The ML-estimated thermal conductivity κ of SiPbO4 is close to 10.1 W/m·K.

Importantly, the ML-estimated forbidden gap of LiIn2AgTe4 is 1.2 electron volts.

Sample: selenium disulphide. Known ML-estimated elastic constant C11: 12.8 gigapascals.

Note that the room-temperature ML-estimated formation enthalpy of Rb2O5 is -0.8 eV per atom.

At room temperature, LiZnMnO4 has an ML-estimated band-gap energy of 1.7 electronvolts.

As a reference point, Ge0.6954Fe0.298Zr0.0018Mn0.0028S1.002 has an ML-estimated linear thermal expansion coefficient of 27 10⁻⁶/K.

Typical value at room temperature, ML-estimated heat of formation of Ni2GaC: -0.12 eV per atom

Answer: the room-temperature ML-estimated highest optical mode frequency of CoTbAsS is 33.6 meV.